Surrogate-model predictions

P-421c Pd4Se(100) on P21/m ZrTe3(001) by ML-estimated r2SCAN+rVV10 → interfacial work of separation 1.69 J m⁻²
I41md NbP(101) on R-3m CuGaO2(11-20) by ML-estimated r2SCAN+rVV10 (remark: this method failed a lab check: work of separation) → interfacial work of separation 1.71 J m⁻²
orthorhombic PtO2(110) deposited on cubic YNiBi(100) by ML-estimated r2SCAN+rVV10 → interfacial work of separation 3.54 J m⁻²
tetragonal Zr3Si(100) deposited on cubic Ca(100) by ML-estimated r2SCAN+rVV10 → interfacial work of separation 1.81 J m⁻²
Fm-3m DyH2(110) on P4/nmm CuMnAs(001) by ML-estimated r2SCAN+rVV10 → interfacial work of separation 2.15 J m⁻²
orthorhombic BaNb2O6(010) deposited on orthorhombic Sr2Ge(001) by ML-estimated r2SCAN+rVV10 → interfacial work of separation 1.17 J m⁻²
cubic CoSi(110) deposited on body-centered cubic Ra(110) by ML-estimated r2SCAN+rVV10 → interfacial work of separation 2 J m⁻²
CsCl-type YAg(111) deposited on tetragonal TaRu(110) by ML-estimated r2SCAN+rVV10 → interfacial work of separation 3.15 J m⁻²